Estimated by a model fitted to DFT

Q: What does estimated HSE06 give for substitutional C on the B site and a single Y atom replacing B side by side in bulk hexagonal BN (remark: shallow levels aren't counted)?
A: The ε(+2/+1) measured down from the conduction band edge is 5.46 eV.

Q: What does ML-HSE06 give for a complex of Mo in place of one Ga atom and substitutional Si on the Ga sublattice in β-Ga2O3 (remark: shallow levels aren't counted)?
A: The E(+2/+1) − E_VBM is 2.81 eV.

Q: What does ML-r2SCAN give for Be on the Ta site paired with a Ta vacancy in rock-salt TaC?
A: The migration enthalpy is 4.41 eV.

Task: estimate the ML-predicted r2SCAN result for Hf_C–V_C pair in charge state 0 in C (diamond-cubic).
Answer: migration barrier 9.19 eV

Q: What does ML-HSE06 give for C on O's site next to Si on Sn's site in rutile SnO2 in P42/mnm (remark: shallow levels aren't counted)?
A: The ε(+6/+4) above the valence band maximum is 1.07 eV.

Q: What does ML-predicted HSE06 give for cadmium replacing a germanium atom paired with substitutional tantalum on the germanium sublattice in rutile GeO2 (remark: shallow levels aren't counted)?
A: The ε(+1/0) above the valence band maximum is 0.44 eV.

Task: estimate the ML-HSE06 result for substitutional Re on the Zr site with a single Fe atom replacing Zr as its nearest neighbour in monoclinic ZrO2 (remark: shallow levels aren't counted).
Answer: +2/+1 level, VBM-referenced 2.3 eV

Q: What does ML-estimated HSE06 give for a vacant O site paired with the Fe_i defect at nearest-neighbour distance in monoclinic HfO2 (remark: shallow levels aren't counted)?
A: The transition level above valence band (0/-1) is 5.05 eV.

Q: What does ML-predicted HSE06 give for the Cu_Ga substitutional defect in the first coordination shell of substitutional Ca on the Ga site in wurtzite GaN in P63mc?
A: The stabilization energy of the pair in Ca_Ga(-1) + Cu_Ga(0) → Ca_Ga–Cu_Ga(-1) is 0.37 eV.

Q: What does surrogate r2SCAN give for the Sn_Si–V_Si complex carrying total charge 0 in SiC (3C)?
A: The kinetic barrier to long-range diffusion is 5.62 eV.

Q: What does surrogate HSE06 give for the 1NN complex of In substituting for Ti with substitutional Ba on the Ti site in tetragonal SrTiO3 in I4/mcm?
A: The complex binding energy for total charge -3 is -0.22 eV.

Q: What does ML-predicted HSE06 give for Li on In's site next to Y on In's site in CuAu-I ordered InGaAs2 in P-4m2 (an ordered alloy)?
A: The energy released by the reaction Li_In(-2) + Y_In(0) → Li_In–Y_In(-2) is 0.01 eV.

Q: What does ML-predicted HSE06 give for a single Ge atom replacing Y next to interstitial Li in cubic Y2O3 (remark: shallow levels aren't counted)?
A: The transition level below conduction band (+2/0) is 2.25 eV.

Task: estimate the ML-estimated HSE06 result for the Hf_Si substitutional defect directly beside substitutional Ba on the Si site in β-Si3N4.
Answer: complex binding energy, Ba_Si(-2) + Hf_Si(0) → Ba_Si–Hf_Si(-2) 0.45 eV

Q: What does estimated r2SCAN give for As(S) diffusing via V(S) carrying total charge -1 in ZnS in F-43m (zinc-blende)?
A: The migration enthalpy is 2.65 eV.

Q: What does ML-predicted HSE06 give for an interstitial Ni atom as a nearest neighbour of the N_i defect in germanium (remark: shallow levels aren't counted)?
A: The 0/-1 charge-state transition energy above the VBM is 0.45 eV.

Task: estimate the estimated r2SCAN result for Zr_i(+2) in Si (diamond-cubic).
Answer: hopping barrier for long-range diffusion 1.89 eV

Q: What does ML-HSE06 give for the Al-on-Si substitution directly beside the O interstitial in α-quartz SiO2?
A: The binding energy with pair and constituents neutral is 1.67 eV.

Task: estimate the ML-HSE06 result for interstitial Na beside Cu at a Ga site in zinc-blende GaSb (remark: shallow levels aren't counted).
Answer: thermodynamic charge transition level (0/-1) from the valence band 0.01 eV

Q: What does estimated HSE06 give for a complex of a vacancy on the O site and interstitial Cu in α-Al2O3 (remark: shallow levels aren't counted)?
A: The charge transition level (+3/+2) below the conduction band minimum is 5.34 eV.

Q: What does ML-HSE06 give for the nearest-neighbour pair of an interstitial O atom and substitutional S on the P site in zinc-blende GaP?
A: The neutral complex dissociation energy is 0.16 eV.

Q: What does surrogate HSE06 give for a complex of one C atom in place of a host Zn atom and Al at a site normally held by Zn at nearest-neighbour separation in wurtzite ZnO (remark: shallow levels aren't counted)?
A: The position of the +3/+1 level above the VBM is 1.82 eV.

Q: What does ML-HSE06 give for a complex of Ga at a N site and substitutional Sc on the Al sublattice in 2H-AlN?
A: The binding energy, neutral complex from neutral partners is 0.28 eV.

Q: What does estimated HSE06 give for a vacant Te site with In on the Zn sublattice as its nearest neighbour in ZnTe in F-43m?
A: The association energy for In_Zn(+1) + v_Te(+2) → In_Zn–v_Te(+3) is -0.64 eV.

Q: What does ML-estimated HSE06 give for a nearest-neighbor pair of a S_O substitution and a N atom occupying an O site in bixbyite In2O3 in Ia-3?
A: The fixed-charge binding energy (q = +1) is 1.64 eV.

Q: What does surrogate HSE06 give for the Al_Ga-Be_In pair in crystalline InGaZnO4, with Ga and Zn ordered in rows?
A: The reaction energy gain for Al_Ga(0) + Be_In(0) → Al_Ga–Be_In(0) is 0.03 eV.

Q: What does ML-estimated HSE06 give for W interstitial [0] in GaAs (zinc-blende)?
A: The migration barrier is 1.48 eV.

Task: estimate the ML-HSE06 result for Ti in place of one Zr atom beside a Ga_Si substitution in zircon, ZrSiO4.
Answer: fixed-charge binding energy (q = 0) 0.28 eV

Task: estimate the surrogate HSE06 result for a Be interstitial beside C in place of one Zr atom in HfZrO4 in Pc (an ordered alloy).
Answer: binding energy, neutral complex from neutral partners 3.13 eV

Task: estimate the ML-HSE06 result for Re on Hf's site next to Ti on Hf's site in hafnon, HfSiO4 (remark: shallow levels aren't counted).
Answer: location of ε(-3/-4) above the valence band edge 6.86 eV

Q: What does ML-HSE06 give for interstitial H next to interstitial Mn in rock-salt MgO?
A: The E_B (neutral) is 2.12 eV.

Q: What does estimated HSE06 give for Zr on La's site next to a vacancy of La in rhombohedral LaAlO3 in R-3c (remark: shallow levels aren't counted)?
A: The ε(-1/-2) − E_V is 0.74 eV.